Properties predicted by machine learning for real and hypothetical materials (not calculations)

Calculations on a-Te-Si-Ge-As (12 at.% Si, 11 at.% Ge and 6 at.% As, balance Te) with ML-r2SCAN+rVV10 (remark: a learned potential made the glass) yield a ΔE_form of 0.06 eV/atom.
Calculations on amorphous boron silicon calcium aluminum oxide (B0.52Si0.25Ca0.12Al0.11O1.565) with ML-r2SCAN+rVV10 (remark: a learned potential made the glass) yield a ΔE_form of -2.83 eV/atom.
With ML-r2SCAN+rVV10, we obtain for a-Ba-H (18 at.% H, balance Ba, ρ = 1.372 g/cm³) (remark: a learned potential made the glass) a ΔE_form of -0.27 eV/atom.
Calculations on a-Se-Si-In (12 at.% Si and 11 at.% In, balance Se) with ML-r2SCAN+rVV10 (remark: a learned potential made the glass) yield a ΔE_form of -0.26 eV/atom.
Calculations on a-Ge-Zr (29 at.% Zr, balance Ge) with ML-r2SCAN (remark: a learned potential made the glass) yield a ΔE_form of -0.20 eV/atom.
Calculations on a-Ti36O48N16 with ML-r2SCAN+rVV10 (remark: a learned potential made the glass) yield a ΔE_form of -2.77 eV/atom.
With ML-r2SCAN, we obtain for amorphous Fe83Ba9Co8 (remark: a learned potential made the glass) a ΔE_form of 0.17 eV/atom.
With ML-r2SCAN+rVV10, we obtain for a-Se-Sb-As (43 at.% Sb and 10 at.% As, balance Se) (remark: a learned potential made the glass) a ΔE_form of -0.10 eV/atom.